ML-r2SCAN+rVV10 shifted to the HSE06 gap gives C4H5S3O5 in P-1 a predicted onset–gap separation (E_onset − E_gap) of 0.040 eV. ML-r2SCAN+rVV10 shifted to the HSE06 gap predicts that RaMgAt2BrCl in P4/nmm, no. 129 has a predicted onset–gap separation (E_onset − E_gap) of 0.216 eV. ML-r2SCAN+rVV10 shifted to the HSE06 gap gives NaAgPbCl4 in Imma a predicted onset–gap separation (E_onset − E_gap) of 0.257 eV. ML-r2SCAN shifted to the HSE06 gap predicts that CaYGe4N7 in P63mc, no. 186 has a predicted onset–gap separation (E_onset − E_gap) of 0.252 eV. ML-r2SCAN+rVV10 shifted to the HSE06 gap gives CsCuZrSeS2 in Cmcm, no. 63 a predicted onset–gap separation (E_onset − E_gap) of 0.101 eV. ML-r2SCAN+rVV10 shifted to the HSE06 gap predicts that Ca2MgMo2PbF16 in P21/m has a predicted onset–gap separation (E_onset − E_gap) of 0.637 eV. ML-r2SCAN shifted to the HSE06 gap predicts that K4ReO4 in C2/m, no. 12 has a predicted onset–gap separation (E_onset − E_gap) of 0.079 eV. ML-r2SCAN shifted to the HSE06 gap predicts that Th3AsN3 in P42/mnm, no. 136 has a predicted onset–gap separation (E_onset − E_gap) of 0.244 eV. ML-r2SCAN shifted to the HSE06 gap gives Mg9CdO10 in C2/m a predicted onset–gap separation (E_onset − E_gap) of 0.616 eV. ML-r2SCAN+rVV10 shifted to the HSE06 gap predicts that C11H21NO4 in P21, no. 4 has a predicted onset–gap separation (E_onset − E_gap) of 0.091 eV. ML-r2SCAN+U shifted to the HSE06 gap predicts that CaMnBeCl3F3 in P2/c, no. 13 has a predicted onset–gap separation (E_onset − E_gap) of 0.360 eV. ML-r2SCAN shifted to the HSE06 gap gives Cs6Ba2Hf9O3F44 in R-3m, no. 166 a predicted onset–gap separation (E_onset − E_gap) of 0.202 eV. ML-r2SCAN+rVV10 shifted to the HSE06 gap predicts that Y5CuS8 in F-43m, no. 216 has a predicted onset–gap separation (E_onset − E_gap) of 0.164 eV. ML-r2SCAN shifted to the HSE06 gap gives barium metavanadate (BaV2O6) in Pmn21, no. 31 a predicted onset–gap separation (E_onset − E_gap) of 0.161 eV. ML-r2SCAN+U shifted to the HSE06 gap gives ZnFeV4O12 in C2, no. 5 a predicted onset–gap separation (E_onset − E_gap) of 0.083 eV. ML-r2SCAN+rVV10 shifted to the HSE06 gap gives Be3Se2Te in Immm, no. 71 a predicted onset–gap separation (E_onset − E_gap) of 1.416 eV. ML-r2SCAN shifted to the HSE06 gap predicts that SrCaRe2N6 in I-4, no. 82 has a predicted onset–gap separation (E_onset − E_gap) of 0.186 eV. ML-r2SCAN+rVV10 shifted to the HSE06 gap gives C15H10BrInO4S in P-1, no. 2 a predicted onset–gap separation (E_onset − E_gap) of 0.057 eV. ML-r2SCAN shifted to the HSE06 gap predicts that Rb2NaTlSb2F12 in P2/c has a predicted onset–gap separation (E_onset − E_gap) of 0.083 eV. ML-r2SCAN+U shifted to the HSE06 gap gives RaV3Cu2O8 in P-1, no. 2 a predicted onset–gap separation (E_onset − E_gap) of 0.080 eV. ML-r2SCAN+rVV10 shifted to the HSE06 gap predicts that CsK7Li8Th8Cl48 in P-31c, no. 163 has a predicted onset–gap separation (E_onset − E_gap) of 0.095 eV. ML-r2SCAN shifted to the HSE06 gap gives Sr3Be6Ga6P14 in P1 a predicted onset–gap separation (E_onset − E_gap) of 0.506 eV. ML-r2SCAN+U shifted to the HSE06 gap predicts that Ni2Te3O8 in C2/m has a predicted onset–gap separation (E_onset − E_gap) of 0.157 eV. ML-r2SCAN+rVV10 shifted to the HSE06 gap gives Cs12VBr14Cl6 in C2/c, no. 15 a predicted onset–gap separation (E_onset − E_gap) of 0.247 eV. ML-r2SCAN shifted to the HSE06 gap predicts that Sr3Al3N5 in P-1, no. 2 has a predicted onset–gap separation (E_onset − E_gap) of 0.391 eV. ML-r2SCAN+U shifted to the HSE06 gap gives La2FeSiO6 in P-1, no. 2 a predicted onset–gap separation (E_onset − E_gap) of 0.683 eV. ML-r2SCAN+rVV10 shifted to the HSE06 gap predicts that NH4N2SeO2F5 in P21/m, no. 11 has a predicted onset–gap separation (E_onset − E_gap) of 0.094 eV. ML-r2SCAN shifted to the HSE06 gap+SOC predicts that Sn3(BrO3)2Cl4 in C2/c, no. 15 has a predicted onset–gap separation (E_onset − E_gap) of 0.274 eV. ML-r2SCAN+U shifted to the HSE06 gap gives Ni5PbO4(BO3)2 in Pnma, no. 62 a predicted onset–gap separation (E_onset − E_gap) of 0.454 eV. ML-r2SCAN shifted to the HSE06 gap gives silver yttrium double molybdate (YAgMo2O8) in C2/m, no. 12 a predicted onset–gap separation (E_onset − E_gap) of 0.200 eV. ML-r2SCAN shifted to the HSE06 gap gives Mg2Sb2S7 in C2/m, no. 12 a predicted onset–gap separation (E_onset − E_gap) of 0.235 eV. ML-r2SCAN shifted to the HSE06 gap gives Ca2BaAs2 in Cmc21, no. 36 a predicted onset–gap separation (E_onset − E_gap) of 0.215 eV.